These calculated values have been blurred a little, so none is exact.

The short answer is that the approximate r2SCAN+rVV10 with HSE06 band edges n-type Schottky barrier for the tetragonal TaO$_2$(100)/orthorhombic LaAsTe(001) interface (remark: this method failed a lab check: a barrier's change between two metals on one substrate) is -0.36 eV.
Approximate r2SCAN with HSE06 band edges puts the n-type Schottky barrier for a CrB/AlGaN$_2$(10$\bar{1}$0) stack (remark: this method failed its lab check) at about 1.7 eV.
For the electron tunneling barrier for the interface between a-Si$_{0.9}$Ti$_{0.1}$O$_{1.71}$N$_{0.19}$ and 4H-SiC (remark: a learned potential made the glass; this method failed a lab check: barrier for electrons), the approximate r2SCAN with hybrid band edges value is 1.89 eV.
The approximate r2SCAN with HSE06 band edges functional places the n-type Schottky barrier for a W/GaN(0001) stack (remark: this method failed its lab check) at about 0.65 eV.
For a Ni$_2$Si/N-terminated diamond(111) stack (remark: this method failed its lab check), the n-type Schottky barrier at the approximate r2SCAN with HSE06 band edges level of theory is 0.87 eV.
This section concerns the orthorhombic Cu$_3$Ge(001)/tetragonal ThOS(001) interface (remark: this method failed a lab check: a barrier's change between two metals on one substrate), whose n-type Schottky barrier in approximate r2SCAN+rVV10 with HSE06 band edges is about 0.1 eV.
We consider a Cr$_3$Si/Si(100) stack, with interfacial Se (remark: this method failed its lab check), for which the approximate r2SCAN with HSE06 band edges n-type Schottky barrier is 0.4 eV.
If you need the n-type Schottky barrier for Ti2Pd3 on β-Ga2O3(001) (remark: this method failed its lab check), approximate r2SCAN with HSE06 band edges gives 0.28 eV.
The n-type Schottky barrier for LaGa2 on InGaAs2(110) (remark: this method failed its lab check), according to approximate r2SCAN with HSE06 band edges, is about -0.07 eV.
Q: What is the approximate r2SCAN with HSE06 band edges n-type Schottky barrier for a Gd$_3$Si$_5$/Ge(100) stack (remark: 4f levels left out)? A: about -0.11 eV.
The approximate r2SCAN+rVV10 with HSE06 band edges prediction for the n-type Schottky barrier of Au(111) on ZnF2(110) (rutile structure) is 2.01 eV.
Approximate r2SCAN with HSE06 band edges | a VIr$_3$/BeTe(001) stack (remark: this method failed its lab check) | n-type Schottky barrier | about 1.4 eV
Within the approximate r2SCAN+rVV10 with HSE06 band edges approximation, the n-type Schottky barrier for Pt(001) on BN(110) (zinc blende structure) takes the value 2.9 eV.
Question: For the Pd(111)–LiYF$_4$(112) interface, what is the n-type Schottky barrier in approximate r2SCAN+rVV10 with HSE06 band edges? Answer: 4.12 eV.
The approximate r2SCAN+rVV10 with HSE06 band edges n-type Schottky barrier for Ru(10$\bar{1}$1)/PtTe$_2$ monolayer (remark: this method failed a lab check: a barrier's change between two contacts, against spectra) is 1.01 eV.
In the case of the orthorhombic Cu$_3$Sn(100)/B3 AlSb(110) interface (remark: this method failed a lab check: a barrier's change between two metals on one substrate), the n-type Schottky barrier from approximate r2SCAN+rVV10 with HSE06 band edges is 0.85 eV.
